ML-r2SCAN gives Hg₂KPd₃ (P6/mmm, No. 191) a reflectance (λ = 650 nm) of 56 %. ML-r2SCAN gives As₂NiSr₂ (C2/m, No. 12) a reflectance (λ = 650 nm) of 39 %. ML-r2SCAN gives CaNd₃Te₄ (Pm3̄m, No. 221) a reflectance (λ = 650 nm) of 19 %. ML-r2SCAN gives C₄Fe₃Hf₄Pd₄Rh (P2/m, No. 10) a reflectance (λ = 650 nm) of 51 %. ML-r2SCAN gives Al₆PdPtZr₄ (P6₃/mmc, No. 194) a reflectance (λ = 650 nm) of 54 %. ML-r2SCAN gives Ag₁₀Ga₂Sr (Fmmm, No. 69) a reflectance (λ = 650 nm) of 81 %. ML-r2SCAN gives MnSc₅ (C2/m, No. 12) a reflectance (λ = 650 nm) of 50 %. ML-r2SCAN predicts that Cu₃Pd₃Pt₂ (Immm, No. 71) has a reflectance (λ = 650 nm) of 71 %. ML-r2SCAN+rVV10 gives BGeSe₄ (I4₁/a, No. 88) a reflectance (λ = 650 nm) of 18 %. ML-r2SCAN predicts that Ba6ZnGa (I4/mmm) has a reflectance (λ = 650 nm) of 59 %. ML-r2SCAN predicts that Au₆Ca₆Rh₃Sn₂Ta₂ (Immm, No. 71) has a reflectance (λ = 650 nm) of 53 %. ML-r2SCAN gives Al₂Rh₂Si₄TmZn₄ (R3̄m, No. 166) a reflectance (λ = 650 nm) of 52 %. ML-r2SCAN gives BaScGa2 (P4/mmm) a reflectance (λ = 650 nm) of 57 %. ML-r2SCAN predicts that NaCr7Te6 (P3) has a reflectance (λ = 650 nm) of 34 %. ML-r2SCAN predicts that Sr2Mg3IrGe4 (P3m1) has a reflectance (λ = 650 nm) of 48 %. ML-r2SCAN predicts that AgBiInPd₈ (P4/mmm, No. 123) has a reflectance (λ = 650 nm) of 64 %. ML-r2SCAN gives CuIrZr₂ (P2₁/m, No. 11) a reflectance (λ = 650 nm) of 55 %. ML-r2SCAN predicts that Al₇Sb₄Y₃ (C2/m, No. 12) has a reflectance (λ = 650 nm) of 59 %. ML-r2SCAN gives Pt₄S₂Tl (R3̄m, No. 166) a reflectance (λ = 650 nm) of 52 %. ML-r2SCAN gives Zr3Te (P21/m) a reflectance (λ = 650 nm) of 54 %. ML-r2SCAN gives MgZn₃Zr₂ (P4/mmm, No. 123) a reflectance (λ = 650 nm) of 53 %. ML-r2SCAN+U predicts that AgAuNi₂O₄ (P6̄m2, No. 187) has a reflectance (λ = 650 nm) of 24 %. ML-r2SCAN gives CoP₂PdSr (Cmme, No. 67) a reflectance (λ = 650 nm) of 48 %. ML-r2SCAN gives Ba₂Ga₅Sc (Cmcm, No. 63) a reflectance (λ = 650 nm) of 52 %.